| Compound | Space group | System | Functional | Remark | Result |
|---|---|---|---|---|---|
| Ba2B2O5 | Immm | - | ML-r²SCAN+D4 | - | bulk elastic modulus 65 GPa |
| WB(001)/In(110) stack | - | - | ML-r²SCAN+rVV10 | this method failed a lab check | work of separation per unit area 1.9 J/m2 |
| I4/mmm ZrH2(101) on P-4m2 InGaSb2(001) [zincblende (100)] | - | - | ML-r²SCAN+rVV10 with HSE06 band edges | this method failed a lab check | Schottky barrier height for electrons 0.1 eV |
| LiCuMn7Zn12 | P3 | - | ML-r2SCAN | - | bulk elastic modulus 87 GPa |
| non-crystalline Te-Se-As-S (34 at.% Se, 21 at.% As and 3 at.% S, balance Te) | - | - | ML-r²SCAN+D3 | a learned potential made the glass | formation energy per atom 0.1 eV/atom |
| rhombohedral Ru7RhPt2 | R3m | - | ML-r2SCAN | - | elastic shear modulus 168 GPa |
| monoclinic TiMo2Sr7 | P2_1/c | - | ML-r²SCAN+rVV10 | - | predicted VBM–CBM gap 0.0 eV |
| cubic gold (Au) | Fm-3m | dilute Sn solute | ML-r2SCAN | - | solution energy E_sol (elemental solute reference) 0.1 eV |
| triclinic TiVS4F·H2S | P1 | - | ML-HSE06 | - | predicted VBM–CBM gap 1.2 eV |
| amorphous Hf–W–Zr–O–N (26.9 at.% Hf, 5.9 at.% W, 1.7 at.% Zr, 47.2 at.% O and 18.4 at.% N) | - | - | ML-r²SCAN+rVV10 | a learned potential made the glass | Young's modulus (Y) 143 GPa |
| FeInIrS5 | P-1 | neutral S vacancy, S-rich | ML-r²SCAN+rVV10 | - | E_form 1.8 eV |
| Ti3AsO8 | C2/m | - | ML-HSE06 | - | high-frequency dielectric constant 5.5 |
| triclinic C6H5IN2O2 | P-1 | - | ML-r²SCAN+rVV10 | - | predicted VBM–CBM gap 2.3 eV |
| Ta3Ni4Si4 | Immm | neutral Ni vacancy, Ni-rich | ML-r2SCAN | - | E_form 1.2 eV |
| (100) fcc cobalt surface | - | - | ML-RPBE | - | adsorption energy of atomic hydrogen at the GGA-RPBE level -0.3 eV |
| Sc4AgPdCu9 | I4 | - | ML-r2SCAN | - | room-temperature resistivity 20 μΩ·cm |
| amorphous Co54Ge26Si20 oxide | - | - | ML-r²SCAN with HSE06's shift | a learned potential made the glass; this method failed a lab check | predicted band gap energy by the Tauc method 4.3 eV |
| orthorhombic CAl3N4 | Pmn2_1 | temperature: 300 | ML-r2SCAN | - | Tr(κ_L)/3 of the isotopically pure material at 300 K (BTE, r2SCAN functional) 72 W/(m K) |
| (110) cubic Hf3Pt3C surface | Fd-3m | - | ML-r2SCAN | - | surface energy per unit area 2.2 J/m2 |
| Mg2Y–3C-SiC(001) interface | - | - | ML-r²SCAN with HSE06 band edges | this method failed a lab check | Schottky barrier height for electrons 0.3 eV |
| AgNbO3/BiGa0.5Y0.5O3 interface, (001) orientation, at the in-plane lattice constant of SrTiO3 | - | - | an ML model of a dielectric-dependent hybrid with spin–orbit coupling | this method failed a lab check | valence-band edge of AgNbO3 above that of BiGa0.5Y0.5O3 -0.1 eV |
| triclinic NAg4Ge3O4(AlO4) | P1 | - | ML-r2SCAN | - | valence-band hole effective mass 5 m0 |
| (100) tetragonal MgGa2SiN4 surface | I-4 | - | ML-RPBE | - | adsorption energy of atomic nitrogen at the GGA-RPBE level 0.5 eV |
| PaTlGePbO8 | Cc | - | ML-r2SCAN | - | high-frequency dielectric constant 5.7 |